ML-r2SCAN predicts that ZrNi12Ag3 [P4/mmm, no. 123] has a density of states at the Fermi level of 0.82 per eV per atom.
ML-r2SCAN+rVV10 predicts that CaCuSn2Bi3 [Cmcm, no. 63] has a stiffness coefficient c44 of 9.8 GPa.
ML-r2SCAN gives SrBi2F8 [C2/m] a pressure coefficient of the band gap dE_g/dP of 8 meV/GPa.
ML-r2SCAN+rVV10 predicts that a film of barium(110) on Si-terminated X1 oxyorthosilicate-type lanthanum oxyorthosilicate (010) has an equilibrium interfacial distance d0 of 1.83 Å.